{"compound": "orthorhombic Mo2 Rh1 Ta3", "space_group": "Cmmm", "method": "ML-r²SCAN", "plasma frequency along the direction where it is lowest [eV]": 3.89}
{"compound": "rhombohedral Bi2 Sb1 Sn4", "space_group": "R-3m", "method": "ML-r²SCAN+rVV10", "plasma frequency along the direction where it is lowest [eV]": 5.58}
{"compound": "tetragonal C2 Pd1 Ti4", "space_group": "P-4", "method": "ML-r²SCAN", "plasma frequency along the direction where it is lowest [eV]": 1.72}
{"compound": "hexagonal Si5 Zn1", "space_group": "P-62m", "method": "ML-r²SCAN", "plasma frequency along the direction where it is lowest [eV]": 1.06}
{"compound": "orthorhombic Al3 Ba1 Mg2", "space_group": "Cmcm", "method": "ML-r²SCAN", "plasma frequency along the direction where it is lowest [eV]": 2.71}
{"compound": "monoclinic Al2 Ge2 Nd2 Sb1", "space_group": "C2/m", "method": "ML-r²SCAN", "plasma frequency along the direction where it is lowest [eV]": 2.18}
{"compound": "Fe13Zn3", "space_group": "Amm2", "method": "ML-r²SCAN", "plasma frequency along the direction where it is lowest [eV]": 4.98}
{"compound": "trigonal Ni8 Pt1", "space_group": "P-3m1", "method": "ML-r²SCAN", "plasma frequency along the direction where it is lowest [eV]": 5.90}
{"compound": "triclinic Ag2 Br8 Rb1 Re1", "space_group": "P-1", "method": "ML-r²SCAN+rVV10", "plasma frequency along the direction where it is lowest [eV]": 0.38}
{"compound": "SrLa6YAl8Cu8", "space_group": "Amm2", "method": "ML-r²SCAN", "plasma frequency along the direction where it is lowest [eV]": 2.20}
{"compound": "trigonal Cu2 Ga1 Ge2 Sc8", "space_group": "P3m1", "method": "ML-r²SCAN", "plasma frequency along the direction where it is lowest [eV]": 1.16}
{"compound": "Ce3Fe3Sn10Ge2", "space_group": "P31m", "method": "ML-r²SCAN", "plasma frequency along the direction where it is lowest [eV]": 1.38}
{"compound": "orthorhombic Bi1 C1 Zr3", "space_group": "Cmcm", "method": "ML-r²SCAN", "plasma frequency along the direction where it is lowest [eV]": 2.25}
{"compound": "orthorhombic Ir3 Ni1 Y4", "space_group": "Pmm2", "method": "ML-r²SCAN", "plasma frequency along the direction where it is lowest [eV]": 2.13}
{"compound": "monoclinic Al14 Hf10 Tc2 W9", "space_group": "C2", "method": "ML-r²SCAN", "plasma frequency along the direction where it is lowest [eV]": 1.56}
{"compound": "Li2Ti2Co2SeS7", "space_group": "Imma", "method": "ML-r²SCAN", "plasma frequency along the direction where it is lowest [eV]": 0.36}
{"compound": "rhombohedral Au8 Mg1 Ni6", "space_group": "R-3", "method": "ML-r²SCAN", "plasma frequency along the direction where it is lowest [eV]": 3.79}
{"compound": "orthorhombic Ge3 Rh4 Zn1", "space_group": "Imm2", "method": "ML-r²SCAN", "plasma frequency along the direction where it is lowest [eV]": 2.67}
{"compound": "orthorhombic Cr2 Sc7 Se1 Te2 V1", "space_group": "Imm2", "method": "ML-r²SCAN", "plasma frequency along the direction where it is lowest [eV]": 0.76}
{"compound": "Ba3CaMn9Fe3", "space_group": "P6/mmm", "method": "ML-r²SCAN", "plasma frequency along the direction where it is lowest [eV]": 1.02}
{"compound": "monoclinic Hf1 Mg1 Sc3", "space_group": "P2_1/m", "method": "ML-r²SCAN", "plasma frequency along the direction where it is lowest [eV]": 1.36}
{"compound": "PtAlSe4", "space_group": "P2/m", "method": "ML-r²SCAN+rVV10", "plasma frequency along the direction where it is lowest [eV]": 1.15}
{"compound": "triclinic Al1 In2 La8 Pt3 Y6", "space_group": "P-1", "method": "ML-r²SCAN", "plasma frequency along the direction where it is lowest [eV]": 1.55}
{"compound": "monoclinic Au6 Ba3 Pd1 Sn6 Zn2", "space_group": "Cm", "method": "ML-r²SCAN", "plasma frequency along the direction where it is lowest [eV]": 2.69}